Estimates for ideal, clean interfaces

Calculations on BaMoO4(001) (I41/a) with a Zr5Si3(0001) (P63/mcm) overlayer with ML-predicted r²SCAN+rVV10 (remark: this method failed a lab check: work of separation) yield a work of separation of 1.6 J/m^2.